Output of a DFT surrogate for known or invented materials (not first-principles results):

We ran ML-r2SCAN meta-GGA on the rhombohedral Zn3GeN3(0001) surface (R-3, rhombohedral) (from the bulk band edges) and found that its ionization energy is 4.16 eV.
We ran ML-r2SCAN+rVV10 on the monoclinic Br13H14Cl2N2Ba(10-1) surface (P21/m, monoclinic) (from the bulk band edges) and found that its ionization energy is 6.50 eV.
When the orthorhombic Ag3PSe4(100) surface (Pmn21, orthorhombic) (from the bulk band edges) is calculated with ML-HSE06 hybrid DFT, the ionization energy is 5.81 eV.
When the (010) surface of Na2ZnSi2S6 (Cc) (from the bulk band edges) is calculated with ML-HSE06 hybrid DFT, the ionization energy is 6.73 eV.
When the orthorhombic Ga2SrS4(131) surface (Cccm, orthorhombic) (from the bulk band edges) is calculated with ML-r2SCAN meta-GGA, the ionization energy is 6.34 eV.
When the (101) surface of Rb2Na2TiO4 (I-42m) (from the bulk band edges) is calculated with ML-r2SCAN meta-GGA, the ionization energy is 3.68 eV.
We ran ML-HSE06 hybrid DFT on the tetragonal Sn4KCs3Sb4Te12(211) surface (P-4, tetragonal) (from the bulk band edges) and found that its ionization energy is 4.59 eV.
We ran ML-r2SCAN meta-GGA on the (0001) surface of Be3Al2V3GaO12 (P-31m) (from the bulk band edges) and found that its ionization energy is 4.73 eV.